{"compound": "tetragonal BaIrNiP2", "space_group": "I-4m2", "method": "ML-r²SCAN", "interband ε2 (1.25 eV)": 12}
{"compound": "Y6PbTe5", "space_group": "C2/m", "method": "ML-r2SCAN+rVV10", "interband ε2 (1.25 eV)": 2.4}
{"compound": "Pt17Ge9", "space_group": "Cm", "method": "ML-r²SCAN", "interband ε2 (1.25 eV)": 34}
{"compound": "monoclinic NiPt2Sc2Ti", "space_group": "C2/m", "method": "ML-r²SCAN", "interband ε2 (1.25 eV)": 29}
{"compound": "tetragonal AsAu2BaSn", "space_group": "P4/nmm", "method": "ML-r²SCAN", "interband ε2 (1.25 eV)": 17}
{"compound": "tetragonal InScZr6", "space_group": "P4/mmm", "method": "ML-r²SCAN", "interband ε2 (1.25 eV)": 40}
{"compound": "orthorhombic Co2HfIn", "space_group": "F222", "method": "ML-r²SCAN", "interband ε2 (1.25 eV)": 20}
{"compound": "tetragonal Ga2NiSc2", "space_group": "P4/mbm", "method": "ML-r²SCAN", "interband ε2 (1.25 eV)": 23}
{"compound": "Y3Ga4Al2", "space_group": "P-3m1", "method": "ML-r²SCAN", "interband ε2 (1.25 eV)": 26}
{"compound": "Sr2Lu6ZnSn", "space_group": "C2/m", "method": "ML-r²SCAN", "interband ε2 (1.25 eV)": 26}
{"compound": "tetragonal Hf2NVZr", "space_group": "P4/mmm", "method": "ML-r²SCAN", "interband ε2 (1.25 eV)": 27}
{"compound": "LaTaCu", "space_group": "Cmcm", "method": "ML-r²SCAN", "interband ε2 (1.25 eV)": 32}
{"compound": "orthorhombic Ir4Zn", "space_group": "Immm", "method": "ML-r²SCAN", "interband ε2 (1.25 eV)": 58}
{"compound": "cubic AlCoMn2", "space_group": "F-43m", "method": "ML-r²SCAN", "interband ε2 (1.25 eV)": 22}
{"compound": "TiV2Zn", "space_group": "P4mm", "method": "ML-r²SCAN", "interband ε2 (1.25 eV)": 32}
{"compound": "CaEu6SnAs6O2", "space_group": "P63/mmc", "method": "ML-r2SCAN+rVV10", "interband ε2 (1.25 eV)": 4.5}
{"compound": "tetragonal GeLa3Rh4", "space_group": "P4/mmm", "method": "ML-r²SCAN", "interband ε2 (1.25 eV)": 28}
{"compound": "orthorhombic AuGaZn6", "space_group": "Amm2", "method": "ML-r²SCAN", "interband ε2 (1.25 eV)": 45}
{"compound": "cubic CoMo2Ti", "space_group": "F-43m", "method": "ML-r²SCAN", "interband ε2 (1.25 eV)": 46}
{"compound": "tetragonal AgAsLaRh", "space_group": "P4/nmm", "method": "ML-r²SCAN", "interband ε2 (1.25 eV)": 23}
{"compound": "orthorhombic Au4Sr3Zn2", "space_group": "Amm2", "method": "ML-r²SCAN", "interband ε2 (1.25 eV)": 19}
{"compound": "trigonal Ga2Pt3Zn", "space_group": "P-3m1", "method": "ML-r²SCAN", "interband ε2 (1.25 eV)": 6}
{"compound": "monoclinic Hf2N6TaZn3", "space_group": "C2/m", "method": "ML-r²SCAN", "interband ε2 (1.25 eV)": 0.7}
{"compound": "orthorhombic Ir2OsZr5", "space_group": "Amm2", "method": "ML-r²SCAN", "interband ε2 (1.25 eV)": 35}